Estimates, from a fitted model

For each compound: ML-estimated Debye temperature θ_D [kelvins]; ML-estimated mean atomic volume [Å³]
SrCu2GeTe4: 200 28.2
Hf0.1Ta0.9 [#229]: 250 18.47
Nb0.73Hf0.27: 210 19.08
CaGa2As2: 310 22.8
LaCrSi3: 370 17.47
PPbS2: 190 23.6
Al0.85Ge0.15: 380 17.07
Rh15Br2S15: 320 16.14